YMoB₂O₆ (space group R3̄) by ML-r²SCAN shifted to the HSE06 gap → birefringence Δn at long wavelengths 0.071
MnTiSiO5 (space group P-1) by ML-r²SCAN+U → E(lowest non-FM order) − E(FM) -5 meV per magnetic atom
Al4S3 (space group Pnnm) by an ML model of an independent-particle absorption spectrum (r²SCAN, shifted to HSE06's gap) → Δn at 589 nm 0.31
La₄SbTe₇ (space group P4̄m2) by ML-r²SCAN+rVV10 → elastic anisotropy (universal index) 0.29
Al₂Mg₂₁Lu₁₄La₇B₃ (space group Cmmm) by ML-r²SCAN → volume per atom 25.7 Å³ per atom
Fe₄CuZnO₈ (space group F4̄3m) by ML-r²SCAN+U → electron DOS effective mass 2.8 mₑ
Sn4Mo7Se14Cl8 (space group P3) by ML-r²SCAN+rVV10 → net magnetization 0.000 Bohr magnetons per atom
PdIr₇ (space group Fm3̄m) by ML-r²SCAN → magnetization 0.071 T
MoNb₅Ti₃Hf (space group P4/mmm) by ML-r²SCAN → theoretical density 8.26 g/cc
MgRhY₂ (space group Amm2) by ML-r²SCAN+rVV10 → energy of the lowest plasmon mode 11.8 eV
Ba₃Cl₂F₄ (space group I4/mmm) by ML-r²SCAN + spin-orbit coupling → magnitude of the valence-band spin splitting 0.00 meV
AuPdCa₂ (space group P2₁/m) by ML-r²SCAN → smallest principal value of unscreened ħω_p 3.56 eV